# ML estimates for known or invented materials

* orthorhombic RbErZnTe3 in Cmcm, temperature: 300 K: ML-r2SCAN+rVV10 κL (isotopically pure) 1.2 W m⁻¹ K⁻¹
* monoclinic K3ZnB5O10 in P21/c, neutral O vacancy, oxygen-rich environment: ML-r2SCAN E_f 5.7 eV
* Mo with C in solid solution (850 K): ML-r2SCAN grain boundary segregation free energy -2.2 eV
* monoclinic GePd(201) surface in C2/m: ML-r2SCAN work function φ 4.7 eV
* rhombohedral Ce2ZrC2(01-18) surface in R-3m: ML-r2SCAN work function φ 2.5 eV
* ZrNi3/GaN (000-1) metal-semiconductor junction: ML-r2SCAN with HSE06 band edges (remark: this method failed a lab check) barrier height ΦBn 1.0 eV
* rhombohedral CaY2Ag2O5 in R-3m: ML-r2SCAN static k value 11
* cubic tantalum nitride (TaN) in Pm-3m: ML-PBEsol + spin-orbit coupling bulk resistivity at room temperature 21 uOhm cm